These calculated values have been blurred a little, so none is exact.

Note that the approximate r2SCAN+rVV10 with HSE06 band edges valence band offset E_v(HfSeS) − E_v(Mo0.5W0.5Te2) for a bilayer with W0.5Mo0.5Te2 on top of HfSeS (remark: this method failed a lab check: barrier for holes) is about -1.0 eV.
If you need the interfacial segregation energy relative to bulk GaAs for Mg in place of Ga or In at the interface of In0.5Ga0.5P on GaAs(001) (0.78×10¹⁴ per cm²), approximate r2SCAN gives about -0.10 eV.
In the case of the Zn0.4375Hg0.5625S/MgS heterojunction, coherently strained to (001)-oriented ZnS0.0625Se0.9375, the conduction band offset E_c(MgS) − E_c(Hg0.5625Zn0.4375S) from approximate HSE06 + spin-orbit coupling is 1.8 eV.
With approximate r2SCAN (VASP, relaxed), the segregation energy relative to the bulk for the gallium interstitial at site 1 (2 Ti and 8 Si neighbours) in an amorphous Ti0.50Si0.50 contact layer on silicon (sample 10) is -0.65 eV.
Approximate r2SCAN upper limit of the migration energy for three-dimensional diffusion for Li migration by the interstitial mechanism in InGaAs2 (P-4m2, ordered zinc-blende, charge +1): about 0.35 eV.
At the approximate HSE06 level, the valence band offset E_v(In0.5Ga0.5P) − E_v(GaAs) for the In0.5Ga0.5P/GaAs(001) interface is about -0.33 eV.
The entry for R-3m PtCoO2(0001) on Cmce FeSi2(201) (remark: this method failed a lab check: a barrier's change between two metals on one substrate) records the approximate r2SCAN+rVV10 with HSE06 band edges n-SBH as 0.93 eV.
What does approximate r2SCAN give for the energy of the highest-lying transition state in which the impurity atom moves of N migration by the vacancy mechanism in Si (Fd-3m, diamond-cubic, on Si's site, paired with a vacancy of Si, charge 0, unpaired electrons: 1) (remark: The program warned of excitonic_instability at the lowest form or on the highest hop, so an electronic state may not be the lowest)? about 3.63 eV.
Using approximate HSE06, we find that the pair binding energy (neutral defects, > 0 is attractive) for Sr_Zr-Ga_Zr in monoclinic zirconia (remark: the host may rearrange around Ga_Zr–Sr_Zr(0); the host may rearrange around Sr_Zr(0)) is 1.4 eV.
The approximate HSE06 impurity energy on the Al sublattice in the first atomic plane of AlAs, referenced to the principal interfacial site for In in place of Al or Ga at the interface of AlAs on GaAs(001) (1.56×10¹⁴ per cm²) is 0.1 eV.
For interstitial lanthanum diffusion in β-silicon nitride (q=+3), we find the approximate r2SCAN migration energy (E_m) parallel to [0 0 1] to be about 0.6 eV.
Within approximate HSE06, the valence band offset E_v(In0.5Ga0.5As) − E_v(InP) for the In0.5Ga0.5As/InP(001) interface comes to 0.49 eV.
Method: approximate HSE06; property: pair binding energy (neutral defects, > 0 is attractive); structure: Y_Al-Hf_Al in corundum (alumina); value: 0.39 eV.
Our approximate HSE06 estimate of the energy of transfer from bulk Si0.75Ge0.25 to bulk silicon for interstitial Br at the Si/Si0.75Ge0.25(001) interface (1.66×10¹⁴ per cm²) (remark: the alloy is an ordered stand-in) is about 0.05 eV.
The approximate r2SCAN value of the migration barrier in all three dimensions for interstitial oxygen diffusion in germanium (q=0) (remark: At the highest saddle the closed shell isn't the lowest electronic state) is about 2.21 eV.
For BiTeBr on PtSe2, approximate r2SCAN+rVV10 with HSE06 band edges gives the conduction band offset E_c(BiTeBr) − E_c(PtSe2) as about -1.1 eV.
